{"compound": "diamond(111) with a PdIn overlayer", "method": "ML-DFT-r2SCAN", "γ_int [J m-2]": 4.1}
{"compound": "PdCu on c-BN(110)", "method": "ML-DFT-r2SCAN", "γ_int [J m-2]": 3.7}
{"compound": "BAs(001) with a Zr5Si3 overlayer", "method": "ML-DFT-r2SCAN", "γ_int [J m-2]": 0.6}
{"compound": "Si(110) with an OsB2 overlayer", "method": "ML-DFT-r2SCAN", "γ_int [J m-2]": 1.1}
{"compound": "HfRh3 on CdSe(0001)", "method": "ML-DFT-r2SCAN", "γ_int [J m-2]": 0.5}
{"compound": "BAs(001) with a ZrZn overlayer", "method": "ML-DFT-r2SCAN", "γ_int [J m-2]": 0.3}
{"compound": "HfB2 on GaP(110)", "method": "ML-DFT-r2SCAN", "γ_int [J m-2]": 1.6}
{"compound": "GaN(000-1) with an Er2Pt overlayer", "method": "ML-DFT-r2SCAN", "γ_int [J m-2]": -0.1}
{"compound": "diamond(100) with a NiSi2 overlayer", "method": "ML-DFT-r2SCAN", "γ_int [J m-2]": 3.4}
{"compound": "Ge(110) with a Nb2Se3 overlayer", "method": "ML-DFT-r2SCAN", "γ_int [J m-2]": 0.9}
{"compound": "GaSb(110) with a TiRe overlayer", "method": "ML-DFT-r2SCAN", "γ_int [J m-2]": 0.5}
{"compound": "Ir on AlP(001)", "method": "ML-DFT-r2SCAN", "γ_int [J m-2]": 0.6}
{"compound": "GaSb(110) with a Bi overlayer", "method": "ML-DFT-r2SCAN", "γ_int [J m-2]": 0.5}
{"compound": "BP(110) with a TiGa3 overlayer", "method": "ML-DFT-r2SCAN", "γ_int [J m-2]": 1.6}
{"compound": "ZnO(0001) with a CaAu5 overlayer", "method": "ML-DFT-r2SCAN", "γ_int [J m-2]": -0.4}
{"compound": "α-Ga2O3(11-20) with a Hf5Sn3 overlayer", "method": "ML-DFT-r2SCAN", "γ_int [J m-2]": -4.1}
{"compound": "Mo3Ga on Si(110)", "method": "ML-DFT-r2SCAN", "γ_int [J m-2]": 1.0}
{"compound": "Si(100) with a Ni2In3 overlayer, with interfacial Ba", "method": "ML-DFT-r2SCAN", "γ_int [J m-2]": 0.5}
{"compound": "Ga2AsSb(001) with a V overlayer", "method": "ML-DFT-r2SCAN", "γ_int [J m-2]": 0.4}
{"compound": "GaAs(110) with a WN overlayer", "method": "ML-DFT-r2SCAN", "γ_int [J m-2]": -0.8}
{"compound": "InGaP2(001) with a Ti2Ga overlayer", "method": "ML-DFT-r2SCAN", "γ_int [J m-2]": -0.2}
{"compound": "TaSn2 on AlN(000-1)", "method": "ML-DFT-r2SCAN", "γ_int [J m-2]": 2.1}
{"compound": "InAlAs2(001) with a V2AlC overlayer", "method": "ML-DFT-r2SCAN", "γ_int [J m-2]": 0.9}
{"compound": "diamond(110) with a VSb2 overlayer", "method": "ML-DFT-r2SCAN", "γ_int [J m-2]": 3.9}
{"compound": "AlGaSb2(001) with a ScPt overlayer", "method": "ML-DFT-r2SCAN", "γ_int [J m-2]": 0.4}
{"compound": "AlGaN2(000-1) with a LaPd5 overlayer", "method": "ML-DFT-r2SCAN", "γ_int [J m-2]": 1.3}
{"compound": "In2AsP(001) with a V2C overlayer", "method": "ML-DFT-r2SCAN", "γ_int [J m-2]": 1.0}
{"compound": "HfNi2Ga on ZnSe(001)", "method": "ML-DFT-r2SCAN", "γ_int [J m-2]": 0.3}
{"compound": "4H-SiC(000-1) with a Nb5Si3 overlayer", "method": "ML-DFT-r2SCAN", "γ_int [J m-2]": 2.5}
{"compound": "CdZnTe2(001) with a BaSi6 overlayer", "method": "ML-DFT-r2SCAN", "γ_int [J m-2]": -1.0}
{"compound": "H-terminated diamond(111) with a Mg2Cu overlayer", "method": "ML-DFT-r2SCAN", "γ_int [J m-2]": -0.1}
{"compound": "GaP(100) with a ScGe overlayer", "method": "ML-DFT-r2SCAN", "γ_int [J m-2]": -0.2}